Estimates, from a fitted model

Columns: ML-estimated fundamental band gap [eV]; ML-estimated Debye temperature Θ_D [K]; ML-estimated energy of formation [eV/atom]; ML-estimated thermal conductivity k [W m⁻¹ K⁻¹]; ML-estimated Young modulus [GPa]
Zn0.3Sr0.7O, 4.1 403 -2.69 2.4 131
NiMnYb2O6, 1.6 431 -2.69 3.0 200
Ama2 KEuGeSe4, 1.5 164 -1.21 0.9 29.7
Dy0.79Y1.21O3, 5.3 438 -3.92 6.7 178
Cs2AgBi0.2Sb0.8Br6, 2.1 139 -1.23 0.36 23.2
NaGaAu2S6, 1.9 190 -0.46 1.5 35.4
P4mm PbHf0.56Ti0.44O3, 3.6 294 -2.63 1.7 120
AgDy3Se7Si, 2.0 226 -1.48 0.73 77
AgLi2As, 0.9 300 -0.54 2.3 79
C2/c Re1.96Ru0.04C3I4O3, 1.8 130 -0.48 2.8 21.4
Ca4Ge3Se9Cl2, 2.2 219 -1.34 0.8 43.5
Na2Ge2Hg3Se8, 2.0 151 -0.51 0.51 29.3
NaNbS2O7, 3.5 338 -1.94 2.0 51
Rb2PtBr4.8I1.2, 1.7 121 -1.12 0.51 17.7
ZrP2PbCO10, 4.9 384 -2.45 1.9 91
Mg0.93Ba0.07O, 6.8 762 -3.07 9 245